Machine-learning estimates, not calculations

alpha-Al2O3 [R-3c], Hf on Al's site next to S on O's site / ML-predicted DFT-HSE06 (remark: shallow levels aren't counted) / transition level above valence band (+1/0) 6.5 eV